Machine-learning estimates, not calculations

| Formula | Symmetry | System | Theory | Result |
|---|---|---|---|---|
| sapphire (aluminum(III) oxide) | - | F-Fe pair (F_O–Fe_Al) | estimated hybrid DFT (HSE06) | pairing energy (F_O⁺¹ + Fe_Al⁺² → (F_O-Fe_Al)⁺³, energy cost of separating the pair) -0.89 eV |
| β-trisilicon tetranitride | - | P-Zr pair (P_Si–Zr_Si) | surrogate hybrid DFT (HSE06) | pairing energy (neutral pair from neutral constituents, energy cost of separating the pair) 1.32 eV |
| elemental silicon-I | - | Ni-Si pair (Niᵢ–Siᵢ) | ML-hybrid DFT (HSE06) | pairing energy (neutral pair from neutral constituents, energy cost of separating the pair) 0.79 eV |
| wurtzite gallium mononitride | - | As-Be pair (As_Ga–Beᵢ) | surrogate hybrid DFT (HSE06) | pairing energy (neutral pair from neutral constituents, energy cost of separating the pair) 1.45 eV |
| bixbyite diindium trioxide | - | Sb dopant on an In site neighboring interstitial vanadium | surrogate hybrid DFT (HSE06) | pairing energy (Sb_In⁺² + vanadiumᵢ⁺¹ + e⁻ → (Sb_In-vanadiumᵢ)⁺², energy cost of separating the pair) -0.29 eV |
| polar orthorhombic hafnium(IV) oxide | #29 | Fe-Si pair (Fe_Hf–Si_Hf) | estimated hybrid DFT (HSE06) | pairing energy (Fe_Hf⁻² + Si_Hf⁻² → (Fe_Hf-Si_Hf)⁻⁴, energy cost of separating the pair) -0.23 eV |
| 2H-moly disulfide | #194 | F-Sr pair (F_S–Sr_Mo) | surrogate hybrid DFT (HSE06) | pairing energy (Fermi energy at the valence band edge, energy cost of separating the pair) 1.73 eV |
| m-zirconium(IV) oxide | - | Al-Si pair (Al_Zr–Si_Zr) | estimated hybrid DFT (HSE06) | pairing energy (neutral pair from neutral constituents, energy cost of separating the pair) 0.79 eV |
| Si2N2O | Cmc21 | Mg on Si's site next to Zr on Si's site | ML-estimated hybrid DFT (HSE06) | pairing energy (Fermi energy at mid-gap, energy cost of separating the pair) 0.16 eV |
| indium gallium zinc oxide | #10 | F-Y pair (F_O–Y_In), alloy with ordered site occupancy | estimated hybrid DFT (HSE06) | pairing energy (F_O⁺¹ + Y_In⁰ → (F_O-Y_In)⁺¹, energy cost of separating the pair) 0.14 eV |
| 3C-carborundum | - | In-F pair (In_Si–Fᵢ) | estimated hybrid DFT (HSE06) | pairing energy (In_Si⁰ + Fᵢ⁺¹ → (In_Si-Fᵢ)⁺¹, energy cost of separating the pair) 0.43 eV |
| hafnium zirconate | #7 | Sc-Y pair (Sc_Zr–Y_Hf), alloy with ordered site occupancy | ML-hybrid DFT (HSE06) | pairing energy (Sc_Zr⁻¹ + Y_Hf⁻¹ → (Sc_Zr-Y_Hf)⁻², energy cost of separating the pair) -0.14 eV |
| h-boron nitride | #194 | Br-O pair (Br_N–Oᵢ) | surrogate hybrid DFT (HSE06) | pairing energy (Br_N⁰ + Oᵢ⁰ → (Br_N-Oᵢ)⁰, energy cost of separating the pair) 4.13 eV |
| zinc blende cadmium(II) telluride | #216 | P-Na pair (P_Cd–Naᵢ) | surrogate hybrid DFT (HSE06) | pairing energy (P_Cd⁺¹ + Naᵢ⁺¹ → (P_Cd-Naᵢ)⁺², energy cost of separating the pair) -0.12 eV |
| cuprite red copper oxide | - | Al-N pair (Al_Cu–N_O) | ML-estimated hybrid DFT (HSE06) | pairing energy (Fermi energy at mid-gap, energy cost of separating the pair) 1.66 eV |
| 2H-tungsten(IV) sulfide | #194 | Sc-Mn pair (Sc_W–Mnᵢ) | surrogate hybrid DFT (HSE06) | pairing energy (neutral pair from neutral constituents, energy cost of separating the pair) 3.62 eV |
| CuAu-I ordered InGaAs₂ | #115 | Ge-Sn pair (Ge_In–Sn_Ga), alloy with ordered site occupancy | surrogate hybrid DFT (HSE06) | pairing energy (Fermi energy at the valence band edge, energy cost of separating the pair) -0.27 eV |
| rutile titanium(IV) oxide | - | Li-vacancy pair (Li_Ti–V_Ti) | surrogate hybrid DFT (HSE06) | pairing energy (neutral pair from neutral constituents, energy cost of separating the pair) 0.7 eV |
| cubic indium monophosphide | #216 | As-Cd pair (As_In–Cd_In) | ML-predicted hybrid DFT (HSE06) | pairing energy (As_In⁺² + Cd_In⁻¹ → (As_In-Cd_In)⁺¹, energy cost of separating the pair) 0.65 eV |
| cubic BAs | F-43m | Be on B's site next to Sr on B's site | surrogate hybrid DFT (HSE06) | pairing energy (Be_B⁻¹ + Sr_B⁺¹ → (Be_B-Sr_B)⁰, energy cost of separating the pair) 0.65 eV |
| tetragonal rutile tin(IV) oxide | - | F-Te pair (F_O–Te_O) | ML-estimated hybrid DFT (HSE06) | pairing energy (Fermi energy at the conduction band edge, energy cost of separating the pair) 0.41 eV |
| α-quartz silicon(IV) oxide | #154 | Cu-Na pair (Cuᵢ–Naᵢ) | ML-hybrid DFT (HSE06) | pairing energy (Cuᵢ⁺¹ + Naᵢ⁺¹ → (Cuᵢ-Naᵢ)⁺², energy cost of separating the pair) -0.97 eV |
| cubic Y2O3 | Ia-3 | Sr on Y's site next to interstitial O | ML-estimated hybrid DFT (HSE06) | pairing energy (Sr_Y⁻¹ + Oᵢ⁺¹ → (Sr_Y-Oᵢ)⁰, energy cost of separating the pair) 0.64 eV |
| ZB gallium monoarsenide | - | Hf-vacancy pair (Hf_Ga–V_Ga) | ML-estimated hybrid DFT (HSE06) | pairing energy (Hf_Ga⁺¹ + V_Ga⁻¹ → (Hf_Ga-V_Ga)⁰, energy cost of separating the pair) 0.56 eV |